Machine-learning estimates, not calculations

Within estimated DFT-HSE06, migration of the Ba_Al–V_Al pair in θ-alumina (q=-4) is found to have a migration barrier of 3.04 eV. Ga on Si's site next to Te on Si's site in 4H-SiC (P63mc) was studied in ML-predicted DFT-HSE06, where its E_bind for neutral defects (> 0 is attractive) equals 2.63 eV. The In-K pair (In_Hf–Kᵢ) in ferroelectric orthorhombic hafnium oxide was studied in ML-predicted DFT-HSE06, where its E_bind for Fermi level at the host's own trapped hole's level (> 0 is attractive) equals 0.12 eV. Within estimated DFT-HSE06, the As-Na pair (As_N–Na_Ga) in GaN (gallium nitride) (remark: shallow levels aren't counted) is found to have a (+3/+2) CTL above the VBM of 0.15 eV.